Compound  Space group  Functional  Surface energy [J/m2]
ordered Sn₀.₉₃₇₅Si₀.₀₆₂₅O₂(011) slab  Fmmm  ML-DFT-r2SCAN  1.4